# ML estimates for known or invented materials

With ML-r²SCAN, we obtain for the (21-34) surface of KRuO3 (space group R-3) a surface energy σ of 0.62 J m⁻². Calculations on the (10-1) surface of La2CoNbS6 (space group P21/c) with ML-r²SCAN yield a surface energy σ of 0.62 J m⁻². Calculations on the (001) Ti2Ga surface (space group Fddd) with ML-r²SCAN yield a surface energy σ of 2.04 J m⁻². Calculations on the (100) Pt2AlMn surface (space group P21/m) with ML-r²SCAN yield a surface energy σ of 1.47 J m⁻².